Estimates for ideal, clean interfaces

I-42d copper indium diselenide (110) on Pm-3m strontium titanate (110) / estimated r2SCAN+rVV10 / ideal work of separation 0.97 J/m^2
Pnma cobalt monoboride (001) on P6/mmm ThIr5(11-21) / estimated r2SCAN+rVV10 / ideal work of separation 4.8 J/m^2